| Compound | Space group | Method | Predicted onset above band gap [eV] |
|---|---|---|---|
| K₃RbFr₂Br₆ | C2/m | ML-r2SCAN+rVV10 shifted to the HSE06 gap | 0.051 |